Rough figures, taken from calculations and perturbed at random

approximate DFT (r2SCAN) predicts that migration of the Hf interstitial in diamond-cubic Si (charge state 0, unpaired electrons: 2) (remark: If the spin changes on the way, to 0 unpaired electrons, the barrier in HSE06 could be as low as 2.17 eV) has an E_mig for 3D diffusion of 2.3 eV.
approximate hybrid DFT (HSE06) predicts that diffusion of Hf-site Y via Hf vacancies in polar orthorhombic HfO2 (charge state -5) (remark: The r2SCAN search in the smaller supercell gave a path whose top lies 0.7 eV above this path's highest saddle in that same cell; The guest and the vacancy have formal charges of one sign, so they may repel, and be kept together only by the definition) has an energy barrier for migration along [0 0 1] of 2.1 eV.